Estimates for ideal, clean interfaces

Calculations on W(111) (Im-3m) on top of tetragonal Ca4As2O(001) with ML-estimated r²SCAN+rVV10 (remark: this method failed a lab check: work of separation) yield a work per unit area to separate the interface into two free surfaces of 1.6 J m⁻².
Calculations on hexagonal ZrB2(11-20) on top of HfO2(100) (Pca2_1) with ML-estimated r²SCAN+rVV10 (remark: this method failed a lab check: work of separation) yield a work per unit area to separate the interface into two free surfaces of 2.3 J m⁻².
With ML-estimated r²SCAN+rVV10, we obtain for P-3m1 TiSe2(0001) on P3121 GaPO4(0001) (remark: this method failed a lab check: work of separation) a work per unit area to separate the interface into two free surfaces of 0.2 J m⁻².
With ML-estimated r²SCAN+rVV10, we obtain for Fm-3m SnTe(110) on P-3m1 Sm2O2Se(01-11) a work per unit area to separate the interface into two free surfaces of 0.3 J m⁻².
With ML-estimated r²SCAN+rVV10, we obtain for cubic Ta(100) on top of monoclinic ZrO2(11-1) (remark: this method failed a lab check: work of separation) a work per unit area to separate the interface into two free surfaces of 2.5 J m⁻².
With ML-estimated r²SCAN+rVV10, we obtain for hexagonal MoN(10-10) on top of cubic VN(100) a work per unit area to separate the interface into two free surfaces of 2.8 J m⁻².
Calculations on R-3c Ni3C(01-12) on P21/c LaVO4(011) with ML-estimated r²SCAN+rVV10 (remark: this method failed a lab check: work of separation) yield a work per unit area to separate the interface into two free surfaces of 1 J m⁻².
Calculations on hexagonal Co(0001) on top of rhombohedral NaN3(01-12) with ML-estimated r²SCAN+rVV10 (remark: this method failed a lab check: work of separation) yield a work per unit area to separate the interface into two free surfaces of 0.6 J m⁻².
With ML-estimated r²SCAN+rVV10, we obtain for cubic Au(100) on top of orthorhombic PdSi(101) a work per unit area to separate the interface into two free surfaces of 2.5 J m⁻².
With ML-estimated r²SCAN+rVV10, we obtain for trigonal NiTe2(0001) on top of cubic BAs(111)B (remark: this method failed a lab check: work of separation) a work per unit area to separate the interface into two free surfaces of 1.3 J m⁻².
With ML-estimated r²SCAN+rVV10, we obtain for P-6m2 NbN(10-10) on P63/mmc MgMoN2(10-12) (remark: this method failed a lab check: work of separation) a work per unit area to separate the interface into two free surfaces of 2 J m⁻².
With ML-estimated r²SCAN+rVV10, we obtain for monoclinic BiO2(111) on top of cubic ZnS(111)A a work per unit area to separate the interface into two free surfaces of 1.1 J m⁻².
With ML-estimated r²SCAN+rVV10, we obtain for P4/mmm CoPt(101) on Pmc21 AlInN2(110) [wurtzite (10-10)] (remark: this method failed a lab check: work of separation) a work per unit area to separate the interface into two free surfaces of 1.9 J m⁻².
With ML-estimated r²SCAN+rVV10, we obtain for P-6m2 LiPd(0001) on Pm-3m SrMg(111) a work per unit area to separate the interface into two free surfaces of 2.7 J m⁻².
Calculations on Ce(001) on Ti-ended Ti2SnC(0001) (211 MAX structure) with ML-estimated r²SCAN+rVV10 (remark: this method has passed no lab check, and failed one on pairs that react) yield a reversible work per unit area to separate the interface into two free surfaces of 2.8 J m⁻².
With ML-estimated r²SCAN+rVV10, we obtain for tetragonal TiAl(101) on top of cubic LaSe(100) a work per unit area to separate the interface into two free surfaces of 1.5 J m⁻².